Values estimated by a neural network for real and hypothetical materials (not simulated directly):

ML-DFT-HSE06 gives the point defect Nb_{Hf} in HfO2 (P2_1/c, no. 14) (remark: further charges may be stable) a trap depth Ec − Et (-1/0) of 1.38 eV. ML-DFT-r2SCAN predicts that MgHf(AlO3)2 (R-3, no. 148) (at a temperature of 300 K) has a percentage contribution of four-phonon processes to the scattering of heat-carrying phonons of 3.54. ML-r2SCAN shifted to the HSE06 gap gives KLaW2O8 (I-4) a 589 nm refractive index of 1.99. ML-r2SCAN+rVV10 shifted to the HSE06 gap gives TlHg2AlBr4 (P-4m2, no. 115) a threshold energy for direct absorption of 10 per micrometer of 2.95 eV. ML-r2SCAN+rVV10 shifted to the HSE06 gap predicts that C4H4IN2NaO3 (C2/c, no. 15) has an absorption coefficient at 589 nm from direct transitions of 0.0 per μm. ML-DFT-r2SCAN predicts that Ba12La3Tb8Nb3Zn6O42 (I4/mcm, no. 140) has an atomic volume of 14.8 Å³ per atom. ML-DFT-r2SCAN gives La8RuLi2 (C2/m, no. 12) a spectral width of the hyperbolic regime of 0.000 eV. ML-DFT-r2SCAN predicts that SrScAl2 (P4/mmm) has a real part of the dielectric constant at a wavelength of 633 nm of -0.6.